Predictions of a model fitted to DFT for possibly hypothetical materials:

1. orthorhombic Y5Al5Sb8P2 (space group Cmc21): ML-r²SCAN+rVV10 bulk modulus 65 GPa